Surrogate-model predictions

With surrogate r2SCAN+rVV10, we obtain for cubic NiMnSb(110) on a rhombohedral CuGaO₂(01-12) substrate (remark: this method failed a lab check: work of separation) a W_sep of 1.18 J/m2.

With surrogate r2SCAN+rVV10, we obtain for cubic LaMg(111) on a hexagonal K₃As(0001) substrate (remark: this method failed a lab check: work of separation) a W_sep of 1.11 J/m2.

With surrogate r2SCAN+rVV10, we obtain for cubic LaNi₂(100) on a rhombohedral NaHF₂(11-20) substrate (remark: this method failed a lab check: work of separation) a W_sep of 0.85 J/m2.

Calculations on orthorhombic Ag₂GeS₃(100) on a trigonal MgI₂(0001) substrate with surrogate r2SCAN+rVV10 yield a W_sep of 0.22 J/m2.

With surrogate r2SCAN+rVV10, we obtain for P63/mmc Ti(0001) on Cmcm Ta3N5(001) (remark: this method failed a lab check: work of separation) a W_sep of 5.12 J/m2.

Calculations on rhombohedral Ni₃Se₂(10-11) on an orthorhombic PdSi(101) substrate with surrogate r2SCAN+rVV10 yield a W_sep of 1.55 J/m2.

With surrogate r2SCAN+rVV10, we obtain for cubic CeO₂(111) on a rhombohedral Bi₂Te₂Se(0001) substrate a W_sep of 0.31 J/m2.

With surrogate r2SCAN+rVV10, we obtain for trigonal Ti₆O(0001) on a tetragonal HfO₂(001) substrate (remark: this method failed a lab check: work of separation) a W_sep of 3.17 J/m2.

With surrogate r2SCAN+rVV10, we obtain for fcc Au(100) on a cubic TiRu(110) substrate a W_sep of 3.64 J/m2.

With surrogate r2SCAN+rVV10, we obtain for P63/mmc Cr2AlC(10-10) on Cmcm ScGe(001) a W_sep of 1.79 J/m2.

Calculations on orthorhombic Nb₂B₃(010) on a monoclinic HfO₂(11-1) substrate with surrogate r2SCAN+rVV10 (remark: this method failed a lab check: work of separation) yield a W_sep of 2.13 J/m2.

With surrogate r2SCAN+rVV10, we obtain for tetragonal Nb₅Ge₃(110) on a cubic Fe(110) substrate a W_sep of 4.19 J/m2.

Calculations on Cmcm NbB(001) on Im-3m Fe(100) with surrogate r2SCAN+rVV10 yield a W_sep of 4.09 J/m2.

Calculations on cubic LaPd₃(110) on a hexagonal TiB₂(10-12) substrate with surrogate r2SCAN+rVV10 yield a W_sep of 3.53 J/m2.

Calculations on trigonal Ti₆O(10-10) on a hexagonal Re(10-10) substrate with surrogate r2SCAN+rVV10 yield a W_sep of 5.09 J/m2.

With surrogate r2SCAN+rVV10, we obtain for I4/mmm In(001) on R-3c GaF3(10-14) (remark: this method failed a lab check: work of separation) a W_sep of 0.51 J/m2.

Calculations on Re(0001) deposited on TiSi-terminated Ti₅Si₃(0001) with surrogate r2SCAN+rVV10 (remark: this method has passed no lab check, and failed one on pairs that react) yield a W_sep of 4.88 J/m2.

Calculations on C15 YRh₂(110) on an orthorhombic GdAlO₃(100) substrate with surrogate r2SCAN+rVV10 (remark: this method failed a lab check: work of separation) yield a W_sep of 2.05 J/m2.

Calculations on Pm-3m NdCd(100) on I4/m Ti5Se4(110) with surrogate r2SCAN+rVV10 yield a W_sep of 1.69 J/m2.

With surrogate r2SCAN+rVV10, we obtain for fcc Au(111) on a cubic CuI(111)A substrate (remark: this method failed a lab check: work of separation) a W_sep of 0.86 J/m2.

Calculations on P21/c MoO2(010) on Pnma LaInO3(110) with surrogate r2SCAN+rVV10 (remark: this method failed a lab check: work of separation) yield a W_sep of 1.2 J/m2.

Calculations on hexagonal Hf(10-11) on a monoclinic Ni₃Sn₄(001) substrate with surrogate r2SCAN+rVV10 yield a W_sep of 3.36 J/m2.

With surrogate r2SCAN+rVV10, we obtain for fcc Cu(100) on an orthorhombic GeS(100) substrate (remark: this method failed a lab check: work of separation) a W_sep of 1.3 J/m2.

With surrogate r2SCAN+rVV10, we obtain for perovskite YCrO₃(110) on a tetragonal RbAlF₄(100) substrate a W_sep of 0.95 J/m2.

With surrogate r2SCAN+rVV10, we obtain for bcc Mo(110) on a perovskite GdGaO₃(001) substrate (remark: this method failed a lab check: work of separation) a W_sep of 2.46 J/m2.

Calculations on rhombohedral RbPrSe₂(10-14) on a zinc-blende AlSb(110) substrate with surrogate r2SCAN+rVV10 yield a W_sep of 0.5 J/m2.

With surrogate r2SCAN+rVV10, we obtain for A15 Nb₃Te(111) on a bcc K(111) substrate a W_sep of 0.78 J/m2.

Calculations on Mg(0001) on OsO2(110) (rutile structure) with surrogate r2SCAN+rVV10 (remark: this method has passed no lab check, and failed one on pairs that react) yield a W_sep of 2.77 J/m2.

Calculations on rhombohedral Ni₃S₂(21-31) on a cubic YB₆(110) substrate with surrogate r2SCAN+rVV10 yield a W_sep of 1.72 J/m2.

Calculations on Pmmn Cu3Ge(100) on Pm-3m AuZn(110) with surrogate r2SCAN+rVV10 yield a W_sep of 2.33 J/m2.

Calculations on InSe(0001) [P6₃/mmc] on an orthorhombic CrSBr(001) substrate with surrogate r2SCAN+rVV10 yield a W_sep of 0.2 J/m2.

With surrogate r2SCAN+rVV10, we obtain for cubic LiCl(100) on a tetragonal SnO(001) substrate a W_sep of 0.21 J/m2.